Estimates for ideal, clean interfaces

[estimated r2SCAN+rVV10] film of tetragonal CuAl2(101) on rhombohedral CaSnF6(01-12) (remark: this method failed a lab check: work of separation): W_sep = 0.61 J/m^2
[estimated r2SCAN+rVV10] Pm-3m NdZn(111) on Im-3m Li(111): W_sep = 1.68 J/m^2
[estimated r2SCAN+rVV10] Pm-3m ScPd3(110) on P-6m2 TaN(11-20): W_sep = 3.65 J/m^2
[estimated r2SCAN+rVV10] Bi(0001) on Al-terminated Ta2AlC(0001) (remark: this method has passed no lab check, and failed one on pairs that react): W_sep = 1.04 J/m^2
[estimated r2SCAN+rVV10] film of hexagonal Tc(10-11) on cubic Mo3Si(100): W_sep = 5.2 J/m^2
[estimated r2SCAN+rVV10] AgMg(110) on ThO2(110) (remark: this method failed a lab check: a work of adhesion's change between two substrates): W_sep = 0.97 J/m^2
[estimated r2SCAN+rVV10] film of hexagonal Nb3Te4(10-10) on monoclinic PbTi3O7(100) (remark: this method failed a lab check: work of separation): W_sep = 1.42 J/m^2
[estimated r2SCAN+rVV10] film of cubic PrB6(111) on cubic RbH(100) (remark: this method failed a lab check: work of separation): W_sep = 0.52 J/m^2
[estimated r2SCAN+rVV10] Pm-3n Nb3Ge(111) on P63/mmc K3Bi(10-10) (remark: this method failed a lab check: work of separation): W_sep = 0.94 J/m^2
[estimated r2SCAN+rVV10] I-42d CuInSe2(101) on P-3m1 MgAl2C2(10-11): W_sep = 0.85 J/m^2
[estimated r2SCAN+rVV10] film of chalcopyrite MgGeP2(110) on tetragonal ZnGeP2(101): W_sep = 1.26 J/m^2
[estimated r2SCAN+rVV10] P63/mmc AuSn(0001) on F-43m InP(111)A (remark: this method failed a lab check: work of separation): W_sep = 1.77 J/m^2
[estimated r2SCAN+rVV10] film of fcc Cu(111) on tetragonal CoGa3(100): W_sep = 2.55 J/m^2
[estimated r2SCAN+rVV10] film of orthorhombic PtGe2(110) on tetragonal TiAlN2(001) [rock salt (100)]: W_sep = 1.75 J/m^2
[estimated r2SCAN+rVV10] film of cubic PtSn2(111) on loellingite FeAs2(001) (remark: this method failed a lab check: work of separation): W_sep = 1.54 J/m^2
[estimated r2SCAN+rVV10] film of orthorhombic CuTe(001) on trigonal AgScSe2(10-10) (remark: this method failed a lab check: work of separation): W_sep = 0.34 J/m^2
[estimated r2SCAN+rVV10] film of fcc Al(111) on monoclinic TiS3(001) (remark: this method failed a lab check: work of separation): W_sep = 0.82 J/m^2
[estimated r2SCAN+rVV10] film of tetragonal FePt(001) on cubic BaSnO3(100) (remark: this method failed a lab check: work of separation): W_sep = 2.25 J/m^2
[estimated r2SCAN+rVV10] film of antiperovskite Ti3AlN(100) on P-AuBr(001) (remark: this method failed a lab check: work of separation): W_sep = 1.39 J/m^2
[estimated r2SCAN+rVV10] film of δ-Ni2Si(001) on rhombohedral CaMgC2O6(21-34) (remark: this method failed a lab check: work of separation): W_sep = 0.73 J/m^2
[estimated r2SCAN+rVV10] film of fluorite-type PtIn2(111) on cubic AlAs(111)A (remark: this method failed a lab check: work of separation): W_sep = 1.35 J/m^2
[estimated r2SCAN+rVV10] La(001) on Li3PO4(010) (remark: this method failed a lab check: a work of adhesion's change between two substrates): W_sep = 0.6 J/m^2
[estimated r2SCAN+rVV10] film of orthorhombic LiC(101) on trigonal La2O2Se(01-11): W_sep = 0.93 J/m^2
[estimated r2SCAN+rVV10] film of C15 NdPt2(110) on cubic TmMg(100): W_sep = 3.71 J/m^2